Predictions of a model fitted to DFT for possibly hypothetical materials.

Calculations on monoclinic Mg4B6O12S (space group P2_1/c, monoclinic) with ML-DFT-r2SCAN yield a G-modulus of 87 GPa.
With ML-r²SCAN+rVV10, we obtain for a (021)-oriented orthorhombic FePd2Pt2 surface (space group Cmmm, orthorhombic) a surface energy σ of 2.29 J m-2.